Estimates from a network trained on simulations for known or invented materials (not first-principles results)

| compound | space group | system | theory | direction-averaged phonon thermal conductivity of the isotopically pure crystal at 300 K from the Boltzmann transport equation with r2SCAN [W/m-K] |
|---|---|---|---|---|
| RbAuSi7P2 | P2_1/m | temperature: 300 | ML-DFT (r2SCAN) | 5.3 |